Throughout this document, values are a machine-learned model's estimates of what the named functional would produce, not calculations or measurements. Some random noise has been added.

The estimated r²SCAN segregation energy for the Co_i defect at the plane of contact between Li (bcc) and Si (100) (remark: an idealized interface) is -1.1 eV.
In the estimated r²SCAN description of one manganese atom in an interstitial position at the boundary between Si (100) and a film of TiRh<sub>3</sub> (remark: an idealized interface), the interfacial dopant segregation energy is -1.8 eV.
Here the bulk-to-interface transfer energy (dopant energy at the best interface site minus that in the semiconductor) for an interface between Ca and Si (111) containing chromium at an interstitial site (remark: an idealized interface) is given by estimated r²SCAN as -0.78 eV.
Estimated segregation energy (energy change on moving the dopant from inside the semiconductor to its most stable interface site) for the Si_Ge substitutional defect located at the Ge (100)/V boundary (remark: an idealized interface) (estimated r²SCAN): -0.2 eV.
Entry for an extra zirconium atom between lattice sites at the interface of TaGe<sub>2</sub> on Ge (111) (remark: an idealized interface): estimated r²SCAN bulk-to-interface transfer energy (dopant energy at the best interface site minus that in the semiconductor) = -3.1 eV.
Note on a single gold interstitial at the interface that SiGe (110) forms with ErAu (remark: an idealized interface): segregation energy (best interface site versus semiconductor bulk, negative values favour pile-up) with estimated r²SCAN is -3.9 eV.
For one nickel atom in an interstitial position at the interface that Si (100) forms with amorphous Nb<sub>2</sub>O<sub>5</sub> (remark: an idealized interface; a learned potential made the glass), we find the estimated r²SCAN bulk-to-interface segregation energy to be -1.02 eV.
The value we adopt for the estimated r²SCAN dopant segregation energy (best interface site relative to the semiconductor interior, negative if the interface is preferred) of gallium occupying one Si site sitting between the alpha-FeSi<sub>2</sub> film and the SiGe (100) surface (remark: an idealized interface) is about -0.1 eV.
For nitrogen at an interstitial site located at the Si (111)/Sr (fcc) boundary (remark: an idealized interface), we find the estimated r²SCAN segregation energy per dopant atom to be about -1.89 eV.
Next is interstitial silver placed at the amorphous SiO<sub>1.22</sub>N<sub>0.52</sub>-on-Si (100) interface (remark: an idealized interface; a learned potential made the glass), where estimated r²SCAN puts the best-site segregation energy at -1.1 eV.
What does estimated r²SCAN give for the minimum segregation energy (interface minus semiconductor interior, at the most favourable site) of a single arsenic atom replacing Ge where Zr (hcp) meets Ge (100) (remark: an idealized interface)? about -1.4 eV.
The predicted interfacial segregation energy (energy at the preferred interface site, taking the semiconductor interior as zero) for the ZrGe/Si (100) heterointerface hosting a single indium atom replacing Si (remark: an idealized interface), using estimated r²SCAN, is -1.6 eV.
